Machine-learning estimates for materials that may not exist:

| Crystal | Theory | Remark | Conduction-band offset (second layer minus the first layer) [eV] |
|---|---|---|---|
| BaSn0.25Ti0.75O3/LaAl0.5Y0.5O3 heterojunction, (001) orientation, at the in-plane lattice constant of LaAl0.5Y0.5O3 | an ML model of a dielectric-dependent hybrid + SOC | this method failed a lab check | 3.24 |
| β-Al0.75In0.25GaO3/β-Al1.5Ga0.5O3 heterojunction, (001) orientation, at the in-plane lattice constant of β-Ga2O3 | an ML model of a dielectric-dependent hybrid + SOC | this method failed a lab check | 0.82 |
| Ba0.5Sr0.5Sn0.25Ti0.75O3/YGa0.5In0.5O3 on LaAlO3(001) | an ML model of a dielectric-dependent hybrid + SOC | this method failed a lab check | 1.86 |
| β-AlGaO3/β-Al0.75In0.25GaO3 heterojunction, (001) orientation, at the in-plane lattice constant of β-Al0.75Ga1.25O3 | an ML model of a dielectric-dependent hybrid + SOC | this method failed a lab check | -0.55 |